Properties predicted by machine learning (not first-principles results):

IrPt (Pmma), (011) surface; ML-DFT-r2SCAN; E_vac − E_F 5.50 eV
Ti₃Sn (112) surface (Cmcm); ML-DFT-PBEsol; E_vac − E_F 4.19 eV